Q: What does ML-r2SCAN+rVV10 give for amorphous Si₀.₅₇Ca₀.₂₄Sn₀.₁₉O₀.₉₄N₀.₅₅ (remark: a learned potential made the glass)?
A: The material density is 3.59 g/cc.

Task: estimate the ML-r2SCAN+rVV10 result for amorphous Sb₄₀As₂₉Se₂₄S₇ (remark: a learned potential made the glass).
Answer: material density 5.26 g/cc

Q: What does ML-r2SCAN+rVV10 give for amorphous S₄₁Sb₃₀Se₂₉ (remark: a learned potential made the glass)?
A: The material density is 4.27 g/cc.

Task: estimate the ML-r2SCAN+rVV10 result for amorphous As₃₇Se₃₄P₂₉ (remark: a learned potential made the glass).
Answer: material density 4.05 g/cc

Q: What does ML-r2SCAN+rVV10 give for amorphous Sn57Si27Mg16 oxide (remark: a learned potential made the glass)?
A: The material density is 5.00 g/cc.

Task: estimate the ML-r2SCAN+rVV10 result for amorphous HfO₂–BaO–ZrO₂ (55 mol% HfO₂, 28 mol% BaO, 17 mol% ZrO₂) (remark: a learned potential made the glass).
Answer: material density 7.29 g/cc

Q: What does ML-r2SCAN+rVV10 give for amorphous Ga₃₄Te₂₇Sn₂₀S₁₉ (remark: a learned potential made the glass)?
A: The material density is 5.17 g/cc.

Q: What does ML-r2SCAN+rVV10 give for amorphous Se₉₃Ag₇ (remark: a learned potential made the glass)?
A: The material density is 4.65 g/cc.

Q: What does ML-r2SCAN+rVV10 give for amorphous Si66La20N14 oxynitride with 37% N (remark: a learned potential made the glass)?
A: The material density is 3.91 g/cc.

Q: What does ML-r2SCAN+rVV10 give for amorphous Te₆₅Si₁₈Ge₁₂In₅ (remark: a learned potential made the glass)?
A: The material density is 4.91 g/cc.

Q: What does ML-r2SCAN+rVV10 give for amorphous Ta₂O₅-ZrO₂ (molar ratio 73.9:26.1) (remark: a learned potential made the glass)?
A: The material density is 7.30 g/cc.

Task: estimate the ML-r2SCAN+rVV10 result for amorphous Hf43Sr40Mg14Al3 oxide (remark: a learned potential made the glass).
Answer: material density 6.40 g/cc

Q: What does ML-DFT-r2SCAN give for amorphous Nb₈₇P₁₃ (remark: a learned potential made the glass)?
A: The material density is 7.91 g/cc.

Q: What does ML-r2SCAN+rVV10 give for amorphous As5S77Se18 (remark: a learned potential made the glass)?
A: The material density is 2.52 g/cc.

Task: estimate the ML-r2SCAN+rVV10 result for amorphous Al24In13Te63 (remark: a learned potential made the glass).
Answer: material density 5.01 g/cc

Q: What does ML-r2SCAN+rVV10 give for amorphous W90Hf6Al4 oxide (remark: a learned potential made the glass)?
A: The material density is 5.41 g/cc.

Task: estimate the ML-r2SCAN+rVV10 result for amorphous K₂O-Al₂O₃ (molar ratio 90:10) (remark: a learned potential made the glass).
Answer: material density 3.03 g/cc

Task: estimate the ML-r2SCAN+rVV10 result for amorphous Ge48Nb37Zn15 oxide (remark: a learned potential made the glass).
Answer: material density 4.23 g/cc

Q: What does ML-r2SCAN+rVV10 give for amorphous Al₂O₃–TiO₂–La₂O₃ (44.7 mol% Al₂O₃, 48.5 mol% TiO₂, 6.8 mol% La₂O₃) (remark: a learned potential made the glass)?
A: The material density is 3.83 g/cc.

Task: estimate the ML-r2SCAN+rVV10 result for amorphous ZrO₂–SrO–WO₃ (64 mol% ZrO₂, 30 mol% SrO, 6 mol% WO₃) (remark: a learned potential made the glass).
Answer: material density 5.20 g/cc

Q: What does ML-r2SCAN+rVV10 give for amorphous Si₀.₇₅Al₀.₁₄B₀.₁₁O₀.₉₂N₀.₆₄ (remark: a learned potential made the glass)?
A: The material density is 2.63 g/cc.

Task: estimate the ML-r2SCAN+rVV10 result for amorphous As₄₆S₃₉W₁₅ (remark: a learned potential made the glass).
Answer: material density 4.63 g/cc

Task: estimate the ML-r2SCAN+rVV10 result for amorphous In₂O₃–SnO₂–WO₃ (52.7 mol% In₂O₃, 30.5 mol% SnO₂, 16.8 mol% WO₃) (remark: a learned potential made the glass).
Answer: material density 6.89 g/cc

Task: estimate the ML-r2SCAN+rVV10 result for amorphous ZrO₂-SiO₂ (molar ratio 86:14) (remark: a learned potential made the glass).
Answer: material density 5.09 g/cc

Q: What does ML-r2SCAN+rVV10 give for amorphous Fe₈₃Ge₁₂Te₅ (remark: a learned potential made the glass)?
A: The material density is 7.60 g/cc.

Q: What does ML-r2SCAN+rVV10 give for amorphous Hf₀.₆Al₀.₂Zr₀.₁₄Si₀.₀₆O₀.₅₂N₀.₉₂ (remark: a learned potential made the glass)?
A: The material density is 8.03 g/cc.

Q: What does ML-r2SCAN+rVV10 give for amorphous Ga68Zn26Zr6 oxide (remark: a learned potential made the glass)?
A: The material density is 5.28 g/cc.

Task: estimate the ML-r2SCAN+rVV10 result for amorphous SrO–SiO₂–ZnO–HfO₂ (43 mol% SrO, 21 mol% SiO₂, 19 mol% ZnO, 17 mol% HfO₂) (remark: a learned potential made the glass).
Answer: material density 5.13 g/cc

Task: estimate the ML-r2SCAN+rVV10 result for amorphous B60Si25Al15 oxide (remark: a learned potential made the glass).
Answer: material density 2.05 g/cc

Task: estimate the ML-r2SCAN+rVV10 result for amorphous Se₆₃Ag₃₀S₇ (remark: a learned potential made the glass).
Answer: material density 5.91 g/cc

Task: estimate the ML-r2SCAN+rVV10 result for amorphous SnO₂–GeO₂–Al₂O₃ (49.2 mol% SnO₂, 39.1 mol% GeO₂, 11.7 mol% Al₂O₃) (remark: a learned potential made the glass).
Answer: material density 5.24 g/cc

Task: estimate the ML-r2SCAN+rVV10 result for amorphous In₂O₃–HfO₂–ZnO (29 mol% In₂O₃, 51.6 mol% HfO₂, 19.4 mol% ZnO) (remark: a learned potential made the glass).
Answer: material density 7.84 g/cc